Estimates from a network trained on simulations (not first-principles results).

1. Ti2AlC (0001) on BP (111)B: ML-r2SCAN+rVV10 (remark: this method failed a lab check) work of separation 4.56 J/m²
2. CaHfGaAl2 (space group I4mm): ML-DFT (r2SCAN) bulk modulus 75 GPa
3. ML phosphorene/CoSi2 (111): ML-r2SCAN+rVV10 with HSE06 band edges (remark: this method failed a lab check) electron barrier 0.56 eV
4. ordered inverse spinel Zn2SnO4 (space group P4122, tetragonal), Ag on the Zn site: ML-DD-RSH-CAM (remark: further charges may be stable) transition level above valence band (0/-1) 3.14 eV
5. Ca2CuPt4Bi3 (space group P21/m, monoclinic): ML-DFT (r2SCAN) plasma frequency 3.63 eV
6. In0.25Ga0.75As0.0625Sb0.9375/HgxMg1−xSe (x = 0.6875) heterojunction, coherently strained to (001)-oriented In0.75Al0.25As: ML-HSE06 + spin-orbit coupling (remark: this method failed a lab check) hole barrier from the first layer into the second 1.20 eV
7. Rb4ZnP2 (space group R-3m): ML-hybrid DFT (HSE06) predicted band gap 1.46 eV
8. YTaN2 (space group R-3m, rhombohedral): ML-DFT (r2SCAN) energy of formation -1.53 eV/atom